Approximate values: calculated results with some random noise added.

For the ε(+1/−1) − Ev for the complex formed by a substitutional Mg impurity at the Hf site and H at an interstitial site in ferroelectric orthorhombic HfO2 (remark: the host may rearrange around Mg_Hf–H_i(+1)), the approximate r²SCAN value is 0.23 eV.
If you need the complex binding energy ((S_As–H_i)^{+2} from S_As^{+1} + H_i^{+1}, positive = bound) for the complex formed by a substitutional S impurity at the As site and H at an interstitial site in CuAu-I ordered In0.5Ga0.5As (P-4m2, tetragonal, modeled as an ordered alloy), approximate HSE06 gives about -0.98 eV.
The approximate r²SCAN+rVV10 data give the ideal work of separation for B27-TiB (210) on top of cubic MgAg (110) as 2.74 J m⁻².
Approximate HSE06 with spin–orbit coupling puts the Ev(In0.3125Al0.6875As0.875Sb0.125) - Ev(In0.4375Al0.125Ga0.4375As) for the junction between In0.3125Al0.6875As0.875Sb0.125 and In0.4375Al0.125Ga0.4375As, pseudomorphic on InP(110) at -0.4 eV.
When the crystalline Pd3Hf/a-ZrO2 interface, with 2 O/nm² at the interface (remark: a learned potential made the glass) is treated with approximate r²SCAN, the work of separation W_sep without relaxation is 3.3 J m⁻².
In approximate HSE06, the ε(−1/−2) − Ev associated with the complex formed by a substitutional La impurity at the Ca site and a substitutional Y impurity at the Ca site in fluorite CaF2 (remark: the host may rearrange around La_Ca–Y_Ca(-1); the host may rearrange around La_Ca–Y_Ca(-2); at or just beyond a band edge in HSE06) is about 9.56 eV.
Approximate r²SCAN (Ansatz, on a learned potential's structure, mesh ang: 32) | a Σ13(320) GB in Rh with S_i (site 1) + Si_Rh (roomy site) + P_Rh (tight site) | segregation energy per defect | -1.08 eV
With exchange and correlation described by approximate HSE06, the interfacial segregation energy relative to bulk GaAs for tellurium occupying the arsenic site at the boundary between the Al0.5Ga0.5As layer and the underlying GaAs(001) (at a coverage of 1.56 × 10¹⁴ atoms cm⁻²) is about 0.01 eV.
The table lists the approximate r²SCAN shift in band alignment of Al0.25Ga0.75N with respect to GaN for indium substituted for aluminum or gallium at the interface between Al0.25Ga0.75N and the GaN(0001) substrate (at a coverage of 0.71 × 10¹⁴ atoms cm⁻²) as -0.03 eV.
The approximate r²SCAN+rVV10 prediction for the ideal work of separation of cubic V3Sn (110) on top of cubic RuAl (110) is 5.2 J m⁻².
Next is Ag migration by the interstitial mechanism in HfZrO4 (Pc, ordered ferroelectric, charge +1), where approximate r²SCAN puts the upper limit of the migration energy within the (0 1 0) plane at about 1.41 eV.
With exchange and correlation described by approximate HSE06, the complex binding energy (Fermi energy at mid-gap, positive = bound) for the complex formed by a substitutional Si impurity at the As site and a substitutional Zn impurity at the Ga site in zinc blende GaAs is about -0.5 eV.
For the complex formed by a substitutional Ga impurity at the Hf site and a substitutional Si impurity at the Hf site in ordered Hf0.5Zr0.5O2 (Pc, monoclinic, modeled as an ordered alloy) (remark: the host may rearrange around Ga_Hf–Si_Hf(+1); the host may rearrange around Ga_Hf–Si_Hf(+2)), the ε(+2/+1) − Ev expected from approximate r²SCAN is 0.00 eV.
Going by approximate HSE06, the energy at the In site in bulk InP relative to the main interface site for iron substituted for aluminum or indium at the interface between In0.5Al0.5As and the InP(001) substrate (at a coverage of 1.43 × 10¹⁴ atoms cm⁻²) should be 0.0 eV.
System: Au with La in solid solution (750 K); functional: approximate r²SCAN; GB segregation energy at the energetically preferred site: -1.25 eV.
The value we adopt for the approximate r²SCAN Eb(sol–vac) (attraction positive) of diffusion of the Nb_Ta-v_Ta complex in bcc Ta (Im-3m, cubic) is -0.02 eV.
